Crystal; Symmetry; Functional; Plasma energy [eV]
Mn12Ge2Ir12Pt3Au6; Pmma, orthorhombic; ML-r²SCAN; 2.90